# Machine-learning estimates for real and hypothetical materials (not first-principles results)

Ba6CaHf(BO3)6 (R-3), O vacancy; ML-HSE06 (remark: further charges may be stable); (0/−1) acceptor level above the valence band: 5.78 eV
Ba2SrAs2S6 (Cc), S vacancy; ML-HSE06 (remark: further charges may be stable); (0/−1) acceptor level above the valence band: 2.50 eV
Ca6Sb2AsP (P21/c, monoclinic), C-for-Sb substitution (C_Sb); ML-DD-RSH-CAM (remark: further charges may be stable); (0/−1) acceptor level above the valence band: 1.24 eV
Sc2(CN2)3 (R-3c, rhombohedral), Co-for-Sc substitution (Co_Sc); ML-r²SCAN with HSE06 band edges (remark: further charges may be stable); (0/−1) acceptor level above the valence band: 1.98 eV
Mg2Al2C2S (R-3m, rhombohedral), Al-on-Mg antisite defect (Al_Mg); ML-HSE06 (remark: further charges may be stable); (0/−1) acceptor level above the valence band: 2.48 eV
ordered Cd0.2Zn0.8O (I-4m2, tetragonal), P-for-O substitution (P_O); ML-r²SCAN with HSE06 band edges (remark: further charges may be stable); (0/−1) acceptor level above the valence band: 1.72 eV
BaMg2P2 (P-3m1), Au on Mg's site; ML-HSE06 (remark: further charges may be stable); (0/−1) acceptor level above the valence band: 0.62 eV
Y2Mg4Cd14O21 (P3m1, trigonal), vacant O site (Va_O); ML-HSE06 (remark: further charges may be stable); (0/−1) acceptor level above the valence band: 2.35 eV
Ga5P3Se3 (Pmm2), Si on P's site; ML-HSE06 (remark: further charges may be stable); (0/−1) acceptor level above the valence band: 0.17 eV
NaAc(SeO4)2 (P-4m2), interstitial O; ML-HSE06 (remark: further charges may be stable); (0/−1) acceptor level above the valence band: 3.23 eV
Rb2NiAs2 (Cmcm, orthorhombic), As interstitial (As_i); ML-r²SCAN with HSE06 band edges (remark: further charges may be stable); (0/−1) acceptor level above the valence band: 0.82 eV
Na2HgO2 (I4/mmm), C on O's site; ML-HSE06 (remark: further charges may be stable); (0/−1) acceptor level above the valence band: 2.86 eV